# Estimates from a network trained on simulations for real and hypothetical materials

- amorphous HZO (Hf:Zr = 80:20): ML-r2SCAN (remark: a learned potential made the glass) static relative permittivity ε$_{r}$ 20.3
- amorphous SiB$_{2.778}$C$_{7.333}$ (mass density 2.527 g cm⁻³): ML-r2SCAN (remark: a learned potential made the glass) static relative permittivity ε$_{r}$ 14.8
- amorphous La43Hf41Ti16 oxide: ML-r2SCAN (remark: a learned potential made the glass) static relative permittivity ε$_{r}$ 22.4
- amorphous Si$_{22.8}$Ca$_{13.4}$Al$_{8.5}$O$_{22.1}$N$_{33.1}$: ML-r2SCAN (remark: a learned potential made the glass) static relative permittivity ε$_{r}$ 10.5
- amorphous As18Ge14Se60Te8: ML-r2SCAN (remark: a learned potential made the glass) static relative permittivity ε$_{r}$ 10.2
- amorphous Y$_{20.1}$Ta$_{8.1}$Hf$_{7.1}$O$_{64.7}$: ML-r2SCAN (remark: a learned potential made the glass) static relative permittivity ε$_{r}$ 19.7
- amorphous Sn$_{19.2}$In$_{13}$Ga$_{4}$O$_{63.8}$: ML-r2SCAN (remark: a learned potential made the glass) static relative permittivity ε$_{r}$ 15.0
- amorphous Al$_{16.9}$B$_{13.4}$Si$_{8.1}$O$_{61.6}$: ML-r2SCAN (remark: a learned potential made the glass) static relative permittivity ε$_{r}$ 5.31
- amorphous Al$_{31.6}$Hf$_{7.9}$O$_{55}$N$_{5.4}$: ML-r2SCAN (remark: a learned potential made the glass) static relative permittivity ε$_{r}$ 11.0
- amorphous Y$_{16.7}$Hf$_{11.5}$La$_{6.3}$Si$_{2.6}$O$_{62.8}$: ML-r2SCAN (remark: a learned potential made the glass) static relative permittivity ε$_{r}$ 19.1
- amorphous Zr$_{17.2}$Y$_{16.1}$Si$_{4.1}$O$_{54.5}$N$_{8.1}$: ML-r2SCAN (remark: a learned potential made the glass) static relative permittivity ε$_{r}$ 20.4
- amorphous Li$_{13.3}$Al$_{12}$Si$_{11.6}$B$_{6}$O$_{57}$: ML-r2SCAN (remark: a learned potential made the glass) static relative permittivity ε$_{r}$ 6.11